{"formula": "CuYF5", "sg": "C2/c, #15", "xc": "ML-r2SCAN+U", "estimated energy band gap [eV]": 3.3}
{"formula": "ZrNbMn2B8", "sg": "P-31m, #162", "xc": "ML-r²SCAN", "estimated energy band gap [eV]": 0.0}
{"formula": "FrMgBr3", "sg": "P213", "xc": "ML-rev-vdW-DF2", "estimated energy band gap [eV]": 3.8}
{"formula": "LuCuHfS4", "sg": "P4122, #91", "xc": "ML-r²SCAN", "estimated energy band gap [eV]": 0.7}